# A fitted model's guesses for known or invented materials

Q: What does ML-r2SCAN meta-GGA give for a CuMo electrode on Al2O3, with 4.5 interfacial O atoms per nm² (remark: a learned potential made the glass; this method failed a lab check)?
A: The effective work function is 4.83 eV.

Q: What does ML-r2SCAN meta-GGA give for a MgPb electrode on HfO2 (remark: a learned potential made the glass; this method failed a lab check)?
A: The effective work function is 3.37 eV.